Q: What does ML-r²SCAN with HSE06 band edges give for a film of Sc on α-Ga2O3 (0001) (remark: this method failed a lab check)?
A: The Ec − EF at the interface is -0.03 eV.

Task: estimate the ML-HSE06 with spin–orbit coupling result for In0.375Ga0.625As/InP on Al0.9375Ga0.0625As(001) (remark: this method failed a lab check).
Answer: CBM of InP relative to In0.375Ga0.625As 0.19 eV

Q: What does an ML model of the study of adsorption in HSE06 (starting from r²SCAN+rVV10's structures) give for monoclinic As4Sb2S9(10-1) (No. 15)?
A: The HSE06 adsorption energy of CO is -0.05 eV.

Q: What does ML-DFT-r2SCAN give for triclinic Ba11As4Se5 (No. 1)?
A: The effective mass of a hole (m*h) is 2.29 mₑ.

Task: estimate the ML-DFT-r2SCAN result for Y2ScIr2 (P4/mbm).
Answer: shear modulus 30.9 GPa

Task: estimate the ML-r²SCAN with HSE06 band edges result for scandium-site titanium in tetragonal ScVO4 (No. 141) (in the growth that favours it most) (remark: further charges may be stable).
Answer: defect formation enthalpy with the Fermi energy at midgap -0.30 eV

Task: estimate the ML-r²SCAN+rVV10 result for Ag2CdGeTe2Se2 (Fmm2) (at 300 K).
Answer: kL (no isotope scattering) 0.56 W m⁻¹ K⁻¹

Q: What does ML-DFT-r2SCAN give for tetragonal Sn2MgPt7 (No. 115)?
A: The plasma frequency is 3.78 eV.

Task: estimate the ML-r²SCAN with hybrid band edges result for the a-TiO2/SiGe insulator-semiconductor interface (remark: a learned potential made the glass; this method failed a lab check).
Answer: conduction band offset (CBO, TiO2 minus SiGe) 0.42 eV

Task: estimate the ML-DFT-HSE06 result for rhombohedral Bi6WO12(12-32) (No. 148) (from the bulk band edges).
Answer: VBM depth below vacuum 5.78 eV

Task: estimate the ML-r²SCAN+rVV10 result for the ML SnS2/Cd (10-10) interface.
Answer: ideal work of separation (unrelaxed) 0.50 J m-2

Task: estimate the ML-r²SCAN+rVV10 result for bilayer Co(OH)2 (remark: this method failed a lab check).
Answer: work of adhesion 0.621 J m-2

Q: What does ML-r²SCAN+rVV10 give for the (0001) surface of CuInSbTe (P3m1)?
A: The surface energy γ is 0.36 J m-2.

Task: estimate the ML-GW (G0W0@r²SCAN) result for tetragonal YTi2PO8 (No. 121).
Answer: predicted energy gap 4.71 eV

Q: What does ML-DFT-HSE06 give for orthorhombic BaAc2NpN5 (No. 71)?
A: The predicted energy gap is 1.40 eV.

Q: What does ML-r²SCAN+rVV10 give for two-layer V2S (remark: this method failed a lab check)?
A: The work of adhesion is 0.518 J m-2.